Approximate values from a learned model for possibly hypothetical materials

compound; space group; system; method; phonon thermal conductivity of the isotopically pure crystal [W m⁻¹ K⁻¹]
Sr₂LaScO₅; Pm; at a temperature of 300 K; ML-r²SCAN; 2.33